# Values estimated by a neural network for materials that may not exist (not calculations)

Crystal; Space group; Theory; Remark; Result
Ca2Zn2SeO7; C2; ML-r2SCAN shifted to the HSE06 gap; -; optical anisotropy Δn (589 nm) 0.029
Pt2AuRh; P4/mmm; ML-r2SCAN meta-GGA; probably metallic, and in good metals electrons carry most of the heat; κL,min 0.689 W m⁻¹ K⁻¹
Ba5SiAt4; I4/m; ML-r2SCAN+rVV10; -; mass per unit volume 5.75 g/cc
Ag6Hg3Ge10As18; Pca21; ML-r2SCAN shifted to the HSE06 gap; -; index of refraction at 589 nm 4.45